Calculated results with some random noise added

Task: estimate the approximate HSE06 hybrid DFT result for C on N's site next to a vacancy of B in BN (F-43m) (remark: C_N–v_B(+1) can rearrange into a lower defect; C_N–v_B can rearrange into a lower defect).
Answer: transition level above valence band (+1/0) -0.21 eV

Task: estimate the approximate HSE06 hybrid DFT result for the yttrium-titanium pair (Y_Hf–Ti_Hf) in polar orthorhombic hafnium oxide (Pca21, no. 29).
Answer: transition level above valence band (-1/-2) 4.51 eV

Task: estimate the approximate HSE06 hybrid DFT result for the vacancy-silicon pair (V_O–Si_Al) in theta-alumina (C2/m, no. 12).
Answer: transition level above valence band (0/-1) 5.64 eV

Q: What does approximate HSE06 hybrid DFT give for interstitial F next to interstitial F in monoclinic ZrO2 (P21/c) (remark: the host may rearrange around F_i–F_i(0))?
A: The transition level above valence band (0/-2) is 1.94 eV.